Learned estimates of DFT results for known or invented materials (not calculations).

Calculations on Si₅ZrB₄ (C2/m) with ML-r2SCAN yield a 44 component of the elastic stiffness tensor in Voigt notation of 115 GPa.
Calculations on Rb₃Sc₂P₃O₁₂ (Cmc2₁) with ML-r2SCAN yield a 44 component of the elastic stiffness tensor in Voigt notation of 30 GPa.
With ML-r2SCAN, we obtain for PdAu2SnSi (I4mm) a 44 component of the elastic stiffness tensor in Voigt notation of 22 GPa.
With ML-r2SCAN, we obtain for Ga₂Pd₇Mg (I4/mmm) a 44 component of the elastic stiffness tensor in Voigt notation of 65 GPa.
With ML-r2SCAN, we obtain for Cd₆Sc₄Na₂S₃ (I4̄2m) a 44 component of the elastic stiffness tensor in Voigt notation of 20 GPa.
Calculations on Nd6NpAg2Te3O20 (Cm) with ML-r2SCAN yield a 44 component of the elastic stiffness tensor in Voigt notation of 45 GPa.
Calculations on trirutile-type MgBi₂O₆ with ML-r2SCAN yield a 44 component of the elastic stiffness tensor in Voigt notation of 75 GPa.
Calculations on AgCuAu (P4/nmm) with ML-r2SCAN yield a 44 component of the elastic stiffness tensor in Voigt notation of 48 GPa.
With ML-r2SCAN, we obtain for AlCrHf₂ (P4/mmm) a 44 component of the elastic stiffness tensor in Voigt notation of 80 GPa.
Calculations on TiTa₅HfGe₃ (Pmm2) with ML-r2SCAN yield a 44 component of the elastic stiffness tensor in Voigt notation of 72 GPa.
Calculations on TiCe₆GeTe₈ (C2/m) with ML-r2SCAN yield a 44 component of the elastic stiffness tensor in Voigt notation of 29 GPa.
With ML-r2SCAN, we obtain for YAg6Al6 (Immm) a 44 component of the elastic stiffness tensor in Voigt notation of 42 GPa.
Calculations on C₁₄H₆Y₂Li₂O₁₈ (P1̄) with ML-r2SCAN+rVV10 yield a 44 component of the elastic stiffness tensor in Voigt notation of 21 GPa.
Calculations on ZnRh₃Pa₂ (R3̄m) with ML-r2SCAN yield a 44 component of the elastic stiffness tensor in Voigt notation of 34 GPa.
Calculations on Ga₂ZnSe₂S₂ (P1) with ML-r2SCAN+rVV10 yield a 44 component of the elastic stiffness tensor in Voigt notation of 43 GPa.
Calculations on PbSnSe₄S₈ (P1̄) with ML-r2SCAN+rVV10 yield a 44 component of the elastic stiffness tensor in Voigt notation of 13 GPa.